Estimated by a model fitted to DFT

* α-quartz SiO2, As on Si's site next to Y on Si's site: ML-predicted HSE06 binding energy of the pair in charge state 0 1.57 eV
* h-BN (P63/mmc), nearest-neighbour pair of Zr at a site normally held by B and C at a site normally held by N: ML-predicted HSE06 energy lowering upon pairing, C_N(-1) + Zr_B(-1) → C_N–Zr_B(-2) -0.5 eV
* tetragonal SrTiO3, W_Sr substitution beside C at a Ti site: surrogate HSE06 pair binding energy for a Fermi level at mid-gap 0.8 eV
* 4H-SiC, B on Si's site next to interstitial Fe: ML-predicted HSE06 neutral complex dissociation energy 3.26 eV